PoTe7Os2Pd5 in R-3 / ML-r²SCAN+rVV10 / predicted band gap: 0.00 eV
LiIn2Ga2AgI8 in I4/mmm, tetragonal / ML-r²SCAN+rVV10 / predicted band gap: 1.41 eV
BaMg2P2 in P-3m1, trigonal / ML-DFT (r2SCAN) / predicted band gap: 1.48 eV
CuBeGaSe3 in C2221 / ML-DFT-PBEsol / predicted band gap: 1.01 eV
BiNiO3 in R3, rhombohedral / ML-r²SCAN+U / predicted band gap: 0.72 eV
Rb6OCl3 in R-3c, rhombohedral / ML-r²SCAN+rVV10 / predicted band gap: 0.00 eV
Zn5TaW4 in P4/mmm, tetragonal / ML-DFT (r2SCAN) / predicted band gap: 0.00 eV
LiTlF4 in P6_3mc, hexagonal / ML-DFT (r2SCAN) / predicted band gap: 3.07 eV
VCr3NiBi3O12 in P2_1/c, monoclinic / ML-r²SCAN+U / predicted band gap: 1.32 eV
MnCoGa6 in Cmmm, orthorhombic / ML-DFT (r2SCAN) / predicted band gap: 0.00 eV
TaCoAs2 in Pnma / ML-DFT (r2SCAN) / predicted band gap: 0.00 eV
Au2Pd2Ga3P6 in I-42m, tetragonal / ML-r²SCAN+rVV10 / predicted band gap: 0.00 eV
ThTa4O12 in Pbcn, orthorhombic / ML-DFT (r2SCAN) / predicted band gap: 3.48 eV
Mo3Pb3W6Se22 in P2/c / ML-r²SCAN+rVV10 / predicted band gap: 0.97 eV
ordered Zr0.75Ti0.25Pd3 in P4/mmm, tetragonal / ML-DFT (r2SCAN) / predicted band gap: 0.00 eV
Y5Ga7S2 in I4/mmm, tetragonal / ML-DFT (r2SCAN) / predicted band gap: 0.00 eV
ZrPd2 in P6_222, hexagonal / ML-DFT-PBEsol / predicted band gap: 0.00 eV
MgAl6Pt10Rh2Pb in R-3m, rhombohedral / ML-DFT (r2SCAN) / predicted band gap: 0.00 eV
CaMoO4 in Ia-3d, cubic / ML-r²SCAN+U+rVV10 / predicted band gap: 4.35 eV
C11H14O3 in P1 / ML-r²SCAN+rVV10 / predicted band gap: 3.91 eV
Cu2Mg2O3 in Pmn21 / ML-DFT (r2SCAN) / predicted band gap: 0.14 eV
Bi3Cd5O12 in P-62m, hexagonal / ML-DFT (r2SCAN) / predicted band gap: 0.00 eV
Ca7SiN6 in Pbcn, orthorhombic / ML-DFT (r2SCAN) / predicted band gap: 2.24 eV
ZrCu4Ge in F-43m, cubic / ML-DFT (r2SCAN) / predicted band gap: 0.00 eV